Estimated by a model fitted to DFT

[ML-estimated r2SCAN] zinc-blende ZnTe, +4 state of W interstitial: diffusion barrier = 1.46 eV
[ML-r2SCAN] CaF2, Ga(i) [+3], fluorite-type: kinetic barrier to long-range diffusion = 1.96 eV